At the ML-r²SCAN level, the Mo9N (100) surface (No. 38) shows an E_vac − E_F of 4.6 eV.
According to ML-r2SCAN+rVV10, the Pt2AuBi4 (100) surface (No. 227) has an E_vac − E_F of 4.3 eV.
According to ML-r²SCAN, the Er2Os (010) surface (No. 62) has an E_vac − E_F of 3.1 eV.
According to ML-r²SCAN, the MgWB4 (001) surface (No. 71) has an E_vac − E_F of 3.9 eV.
According to ML-r²SCAN, the Be3B14 (10-14) surface (No. 160) has an E_vac − E_F of 4.7 eV.
At the ML-DFT-LDA level, the La3Sc (211) surface (No. 223) shows an E_vac − E_F of 3.2 eV.
According to ML-r²SCAN, the (101) surface of La2NiAl4Ge2 (I4/mmm) has an E_vac − E_F of 3.5 eV.
At the ML-r²SCAN level, the Ta2Al2As5W7N12 (20-3) surface (No. 12) shows an E_vac − E_F of 5.0 eV.